crystal; space group; case; method; remark; result
a-Ga25Ge25Si5Se26S19; -; -; an ML model of a learned potential; -; ρ 4.19 g/cc
InSe; R3m, no. 160; I-for-Se substitution (ISe), under the most favorable growth conditions for the defect; ML-r2SCAN+rVV10 with HSE06 band edges; further charges may be stable; E_form (EF at midgap) 0.74 eV
Sr4SnSe6; Cc, no. 9; -; ML-r2SCAN+rVV10; -; predicted band-gap energy 2.08 eV
Sr2TiO4; R-3, no. 148; -; ML-r²SCAN; -; r2SCAN high-frequency relative permittivity 3.14